At the ML-r2SCAN level, Ga$_{20}$In$_{5}$N$_{4}$Pd$_{15}$Y$_{6}$ [R3m] shows a plasma energy ħω_p of 3.24 eV.
According to ML-r2SCAN, a neutral vacant lanthanum site (Va$_{\mathrm{La}}$) in Fe$_{3}$IrLa$_{2}$Ni$_{5}$PdSi$_{2}$ [Imm2] (La-rich limit) has a formation energy of 4.11 eV.